Values estimated by a neural network for real and hypothetical materials

ML-r2SCAN+rVV10 gives a (100)-oriented PdZr₄Pt₄Au₂Pb₄Sn surface (No. 82) a surface energy per unit area of 1.57 J m-2.
ML-DFT-r2SCAN gives a (001)-oriented RaY₂Cr₃OsPd₂ surface (No. 129) a surface energy per unit area of 0.22 J m-2.
ML-DFT-r2SCAN predicts that the (110) surface of Ba2ZrO4 (P42/ncm) has a surface energy per unit area of 0.92 J m-2.
ML-DFT-r2SCAN gives the (010) surface of TbHP4O12 (P21/c) a surface energy per unit area of 0.52 J m-2.
ML-DFT-r2SCAN gives a (100)-oriented Dy₆Mg₂IrPd₃ surface (No. 115) a surface energy per unit area of 1.11 J m-2.
ML-DFT-r2SCAN gives a (101)-oriented Cu₂MgSiS₄ surface (No. 82) a surface energy per unit area of 0.56 J m-2.
ML-DFT-r2SCAN predicts that a (100)-oriented Sc₂FeAuC surface (No. 123) has a surface energy per unit area of 1.79 J m-2.
ML-r2SCAN+rVV10 gives a (001)-oriented Dy₄CO₄ surface (No. 36) a surface energy per unit area of 1.29 J m-2.
ML-DFT-r2SCAN predicts that a (301)-oriented MgGa₂SiP₄ surface (No. 82) has a surface energy per unit area of 0.94 J m-2.
ML-DFT-r2SCAN gives a (041)-oriented BaLaSi₂ surface (No. 63) a surface energy per unit area of 0.69 J m-2.
ML-r2SCAN+rVV10 gives the (11-26) surface of RaHfN2 (R-3m) a surface energy per unit area of 0.75 J m-2.
ML-DFT-r2SCAN predicts that a (102̄)-oriented MgCoSbO₅ surface (No. 14) has a surface energy per unit area of 1.19 J m-2.
ML-DFT-r2SCAN gives a (112̄0)-oriented PbZrMoO₆ surface (No. 160) a surface energy per unit area of 0.63 J m-2.
ML-r2SCAN+U gives the (001) surface of PbO (C2/c) a surface energy per unit area of 0.08 J m-2.
ML-DFT-r2SCAN predicts that the (130) surface of Ta5W2Cr2B2 (Cmmm) has a surface energy per unit area of 3.42 J m-2.
ML-DFT-r2SCAN predicts that a (112̄0)-oriented Na₃ZrSc₄AgS₁₀ surface (No. 166) has a surface energy per unit area of 0.65 J m-2.